Please note that all values here are machine-learned estimates of the indicated method's results, not actual calculations or measurements. Some random noise has been added.

In the case of the interface between Cu(001) and shcherbinaite-type V2O5(001) containing S at an areal density of 5.7 nm^-2 (remark: not checked against measurements), the interfacial work of separation from ML-estimated r2SCAN is 0.0 J/m².
Here the relaxed separation work for a film of Pb(111) on MgF2(110) (rutile structure) with 11.4 atoms/nm² of O at the interface (remark: this method failed a lab check: a work of adhesion's change between two substrates) is given by ML-estimated r2SCAN+rVV10 as 0.5 J/m2.
For the work of adhesion (energy per area to part the interface into relaxed surfaces, leaving the impurity where the energy is lower) of TiAl(101) on X1 oxyorthosilicate-type La2SiO5(-101) with a sheet density of 1.2e15 O atoms per cm² where the two meet (remark: this method failed a lab check: a work of adhesion's change between two substrates), ML-estimated r2SCAN+rVV10 yields 1.1 J/m2.
For Al3Sc(111) bonded to anti-CdI2-type Ta2C(0001) with an amount of S equivalent to 3/4 ML in between (remark: this method has passed no lab check, and failed one on pairs that react), we find the ML-estimated r2SCAN+rVV10 relaxed interfacial work of separation to be 1.3 J/m².
Here the relaxed work of separation (impurity left on the energetically preferred surface) for Cu(111) on Ga2O3(010) (β-gallia structure) with 5.1 atoms/nm² of Al between them (remark: this method failed a lab check: a work of adhesion's change between two substrates) is given by ML-estimated r2SCAN+rVV10 as 2.17 J/m².
Question: For 4H-type SiC(11-20) covered first with an amount of F equivalent to 1/2 ML and then with Al3Sc(111) (remark: this method failed its lab check), what is the interfacial work of separation (both surfaces relaxed, impurity retained by the one that binds it more strongly) in ML-estimated r2SCAN+rVV10? Answer: about 1.6 J/m2.
Using ML-estimated r2SCAN, we find that the film-substrate work of separation (including relaxation, with the impurity remaining on the surface where it is more stable) for the interface between In(101) and caesium chloride-type RuSi(110) containing 11.1 C atoms per square nanometre (remark: not checked against measurements) is 0.90 J/m².
As for the Ru(0001)/tugarinovite-type MoO2(010) interface after the addition of F at 9.9 atoms per nm² (remark: not checked against measurements), the relaxed film-substrate work of separation with ML-estimated r2SCAN comes out at 0.8 J/m2.
Method: ML-estimated r2SCAN+rVV10; property: work of separation; structure: an interface holding a sheet density of 1.0e15 C atoms per cm² between Sb(0001) and La2SiO5(100) (X1 oxyorthosilicate structure) (remark: this method failed a lab check: a work of adhesion's change between two substrates); value: 0.2 J/m2.
The entry for the CuAu(101)/rutile-type ZnF2(110) interface with 8.1e14 B atoms per square centimetre (remark: not checked against measurements) records the ML-estimated r2SCAN relaxed work of separation (cost per unit area of detaching the film, with the impurity on the more favourable face) as about 0.49 J/m2.
With exchange and correlation described by ML-estimated r2SCAN+rVV10, the relaxed separation work (lower of the values for leaving the impurity on the film or on the substrate) for an overlayer of Ag(111) on molybdenum disilicide-type MoSi2(001) with F at a dose of 5.4e14 cm^-2 at the buried interface (remark: this method has passed no lab check, and failed one on pairs that react) is 1.04 J/m2.
The table lists the ML-estimated r2SCAN+rVV10 relaxed separation work for a film of Ir(111) on ZnTiO3(0001) (ilmenite structure) with a sheet density of 6.8e14 C atoms per cm² at the interface (remark: this method failed a lab check: a work of adhesion's change between two substrates) as 1.2 J/m2.
The ML-estimated r2SCAN number for the relaxed interfacial work of separation of the Bi(0001)/HfSi2(111) (C49 structure) stack with 9.6 atoms/nm² of H between the layers (remark: not checked against measurements) is about 0.2 J/m2.
With the ML-estimated r2SCAN+rVV10 functional, the work of separation for W(110) on SiO2(0001) (quartz structure) with 3.6 Cr atoms per square nanometre where the two meet (remark: this method failed a lab check: a work of adhesion's change between two substrates) works out to 0.51 J/m².
Using ML-estimated r2SCAN, we find that the relaxed work of separation (cost per unit area of detaching the film, with the impurity on the more favourable face) for the Ni(001)/rock salt-type SrO(001) junction incorporating a sheet density of 5.7e14 O atoms per cm² (remark: not checked against measurements) is 0.5 J/m².
The ML-estimated r2SCAN+rVV10 prediction for the impurity-modified work of separation of Zn(0001) deposited over 1.4e15 Ti atoms per square centimetre on W-ended tungsten carbide-type WC(0001) (remark: this method has passed no lab check, and failed one on pairs that react) is 2.8 J/m².
